CuRa(10-12) slab [P6_3/mmc, no. 194] by an ML model of the study of adsorption in HSE06 (starting from r2SCAN's structures) -> adsorption energy of H by HSE06 -0.48 eV